Estimates, from a fitted model

Columns: ML-estimated modulus of rigidity [GPa]; ML-estimated Debye θ [K]; ML-estimated mean atomic volume [Å³]; ML-estimated highest Γ-point phonon frequency [cm⁻¹]; ML-estimated linear thermal expansivity [10⁻⁶/K]
Cs2La4S7 = 21, 221, 30.6, 300, 15.4
zirconium germanide (Zr₁₇Ge₃₁) = 77, 411, 18.08, 260, 11.5
Fe-Ni compound Fe₀.₉₈Ni₀.₀₂ = 78, 459, 11.79, 300, 11.9
calcium gadolinium aluminum oxide (CaGd₂Al₂O₇) = 110, 587, 11.07, 750, 9.5
Si₁.₈Ge₀.₂N₂O = 90, 805, 11.98, 1100, 2.8
Mn(FeO)₂ = 49, 408, 11.09, 490, 13.4
iron telluride (Fe₃Te) = 33, 242, 14.89, 270, 12.6
Al-Cr compound Al₃Cr₅ = 90, 580, 13.08, 370, 11.4
dysprosium barium aluminum oxide (Dy₂BaAl₂O₇) = 100, 515, 12.15, 760, 9.0
cadmium zinc arsenide (Cd₀.₉Zn₀.₁As₂) = 22, 219, 25.1, 270, 7.0
Au-Ni compound Au₀.₉₂Ni₀.₀₈ = 31, 170, 16.46, 160, 15.2
sodium antimonide (Na₇Sb₁₃) = 11, 177, 30.7, 190, 24.9
PbI4 = 5.6, 96.7, 44.2, 160, 35.3
Ni4Sb3.2Sn8.8 = 38, 244, 21.7, 210, 14.5
strontium aluminum phosphide (Sr₃Al₃P₅) = 34, 353, 24.2, 440, 10.1
SmMn4Ga8 = 59, 346, 15.88, 270, 15.7
Mo-Nb-V-W compound MoNbV₀.₃W₀.₇ (Im-3m, cubic) = 90, 348, 16.21, 300, 6.4
bismuth nitride (BiN) = 50, 239, 17.87, 330, 13.1
Zr-Sc compound Zr₀.₉₇Sc₀.₀₃ = 36, 280, 23.3, 180, 6.6
Ge₀.₈Sb₀.₂ = 31, 260, 23.9, 250, 9.9
Gd-Be compound Gd₆Be₂₃ (Fm-3m, cubic) = 73, 524, 12.75, 680, 10.2
PrAsTe₀.₉₈Se₀.₀₂ = 37, 248, 26.9, 210, 13.6
gadolinium barium aluminum oxide (Gd₂BaAl₂O₇) (I4/mmm, tetragonal) = 100, 519, 12.03, 730, 9.5
Mn2AlMo4As2S10 = 37, 321, 18.37, 480, 9.6